Crystal; Space group; Theory; Result
tetragonal As3Ca6O2; #139; ML-r2SCAN+rVV10; average sound velocity 3.44 km s⁻¹
monoclinic Cu4PtRuY4Zn3; #10; ML-r2SCAN; smallest principal Drude plasma energy ħω_p 2.84 eV